Predictions of a model fitted to DFT for known or invented materials:

| Crystal | Symmetry | Method | Remark | Result |
|---|---|---|---|---|
| hexagonal Ti2CsSbO6 | P63, no. 173 | ML-r2SCAN | - | bulk modulus B 31.8 GPa |
| orthorhombic GaIr3Ti3 | Cmcm, no. 63 | ML-r2SCAN | - | plasma frequency ωp 2.90 eV |
| amorphous lanthanum silicon oxynitride (La0.59Si0.41O1.038N0.445) | - | ML-r2SCAN | a learned potential made the glass | estimated bandgap with tail states 3.08 eV |
| tetragonal Er2GeTe | I41/amd, no. 141 | ML-r2SCAN+rVV10 | - | ΔHf -1.36 eV per atom |